Task: estimate the ML-r²SCAN with HSE06 band edges result for Ag vacancy in K2AgP (P1) (in the growth that favours it most) (remark: further charges may be stable).
Answer: formation energy with Fermi level in mid gap 0.8 eV

Task: estimate the ML-r²SCAN result for V6NiSb (Pm-3).
Answer: estimated band gap 0.0 eV

Q: What does ML-r²SCAN give for Sc₂UFe₄Ge₄ (R3m)?
A: The shear modulus is 53 GPa.

Task: estimate the ML-r²SCAN with HSE06's shift result for amorphous Sn₃₆Ge₃₂S₂₆Se₆ (remark: a learned potential made the glass; this method failed a lab check).
Answer: estimated Tauc gap 0.3 eV

Task: estimate the ML-r²SCAN result for TaRe5 (P-1).
Answer: plasma frequency 5.3 eV

Q: What does ML-r²SCAN+U give for Ni₁₅VGa₈O₃₂ (Cm)?
A: The shear modulus is 84 GPa.

Task: estimate the ML-r²SCAN result for the (010) surface of Ba2CuGe3 (Fmmm).
Answer: surface energy 0.9 J/m2

Q: What does ML-r²SCAN+rVV10 give for B₁₃As₃ (P1)?
A: The formation energy is -0.1 eV/atom.

Q: What does ML-r²SCAN give for a neutral vacancy on the bismuth sublattice in Ba₂Ge₂Bi (P2₁/c) (at the Bi-rich extreme)?
A: The formation energy is 1.6 eV.

Task: estimate the ML-HSE06 with spin–orbit coupling result for the In₀.₃₁₂₅Al₀.₆₈₇₅As₀.₆₈₇₅P₀.₃₁₂₅/AlP heterojunction, strained to GaAs (001) (remark: this method failed a lab check).
Answer: hole barrier from the first layer into the second 0.5 eV

Q: What does ML-r²SCAN give for Mg₂PtGa (Fm-3m)?
A: The formation energy is -0.5 eV/atom.

Task: estimate the ML-r²SCAN with HSE06's shift result for amorphous GeO₂/ZnO-doped SiO₂ (18 mol% GeO₂ and 4 mol% ZnO) (remark: a learned potential made the glass; this method failed a lab check).
Answer: estimated Tauc gap 6.0 eV